ML estimates for materials that may not exist

Compound & Symmetry & System & Theory & Result \\
\hline
orthorhombic NaP & P2$_{1}$2$_{1}$2$_{1}$ & (100) slab & ML-r²SCAN & r2SCAN-calculated oxygen adsorption energy ΔE_O -0.16 eV \\
rhombohedral RbErS$_{2}$ & R-3m & (0001) slab & ML-RPBE & DFT-RPBE adsorption energy E$_{ads}$ of N 1.84 eV \\
Ca3NiO4 & R-3 & (0001) surface & an ML model of the study of adsorption in HSE06 (starting from r2SCAN's structures) & E$_{ads}$(H) from HSE06 -0.34 eV \\
As2Rh3Ag & P-3m1 & (11-20) surface & an ML model of the study of adsorption in HSE06+D4 (starting from r2SCAN's structures) & energy of adsorption of CO from the D4-corrected HSE06 hybrid functional -2.07 eV \\
cubic Gd$_{2}$AgP & Pm-3m & (110) slab & an ML model of the study of adsorption in HSE06 (starting from r2SCAN's structures) & E$_{ads}$(S) from HSE06 -2.86 eV \\
orthorhombic V$_{5}$Co$_{6}$Ga & Immm & (011) slab & ML-RPBE & DFT-RPBE adsorption energy E$_{ads}$ of H -0.69 eV \\
Y2SbS & Pnma & (111) surface & ML-RPBE & DFT-RPBE adsorption energy E$_{ads}$ of O -2.55 eV \\
rhombohedral MgSiN$_{2}$ & R-3m & (01-18) slab & an ML model of the study of adsorption in HSE06+D4 (starting from r2SCAN+rVV10's structures) & energy of adsorption of CO from the D4-corrected HSE06 hybrid functional -0.81 eV \\
tetragonal ordered ZnSn$_{0.5}$Si$_{0.5}$P$_{2}$ & I-4 & (100) slab & an ML model of the study of adsorption in HSE06 (starting from r2SCAN+rVV10's structures) & E$_{ads}$(S) from HSE06 -1.40 eV \\
orthorhombic Ir$_{3}$Sn & Pmmn & (021) slab & ML-r²SCAN & r2SCAN-calculated hydrogen adsorption energy ΔE_H -0.71 eV \\
tetragonal Al$_{4}$NbC$_{4}$ & I4/m & (001) slab & an ML model of the study of adsorption in HSE06+D4 (starting from r2SCAN's structures) & H adsorption energy (HSE06+D4) -0.87 eV \\
CaCuSb2 & P4/nmm & (101) surface & ML-BEEF-vdW, on RPBE's structures & BEEF-vdW adsorption energy of CH$_{3}$ 0.74 eV \\
cubic PaRu$_{3}$C & Pm-3m & (111) slab & ML-r²SCAN & r2SCAN-calculated hydrogen adsorption energy ΔE_H -0.99 eV \\
orthorhombic CuGeReO$_{6}$ & Pna2$_{1}$ & (010) slab & ML-r²SCAN & r2SCAN-calculated fluorine adsorption energy ΔE_F 0.27 eV \\
cubic LaPd$_{6}$ThSe$_{4}$S$_{4}$ & P23 & (110) slab & ML-RPBE & DFT-RPBE adsorption energy E$_{ads}$ of O 0.06 eV \\
tetragonal UCr$_{4}$C$_{4}$ & I4/m & (110) slab & ML-RPBE & DFT-RPBE adsorption energy E$_{ads}$ of O -1.67 eV \\
orthorhombic HgV$_{2}$O$_{6}$ & Cmce & (101) slab & ML-r²SCAN & r2SCAN-calculated nitrogen adsorption energy ΔE_N 2.81 eV \\
tetragonal VGeAs & P4/nmm & (001) slab & ML-r²SCAN & r2SCAN-calculated hydrogen adsorption energy ΔE_H -0.03 eV \\
orthorhombic MnCoSb$_{2}$ & Pmc2$_{1}$ & (110) slab & ML-RPBE & DFT-RPBE adsorption energy E$_{ads}$ of H -0.27 eV \\
tetragonal GeO$_{2}$ & P4$_{2}$/mnm & (100) slab & ML-BEEF-vdW, on RPBE's structures & BEEF-vdW adsorption energy of OOH 4.67 eV \\
V3S4 & P63/m & (10-10) surface & ML-RPBE & DFT-RPBE adsorption energy E$_{ads}$ of N -1.31 eV \\
monoclinic Cu$_{3}$HgTe$_{2}$ & C2/m & (20-1) slab & an ML model of the study of adsorption in HSE06 (starting from r2SCAN+rVV10's structures) & E$_{ads}$(H) from HSE06 0.65 eV \\
tetragonal Al$_{3}$Fe$_{4}$ & I4/mmm & (001) slab & ML-BEEF-vdW, on RPBE's structures & O adsorption energy (BEEF-vdW) -1.15 eV \\
tetragonal BaCu$_{9}$Sn$_{4}$ & I4/mcm & (211) slab & ML-RPBE & DFT-RPBE adsorption energy E$_{ads}$ of O 0.09 eV \\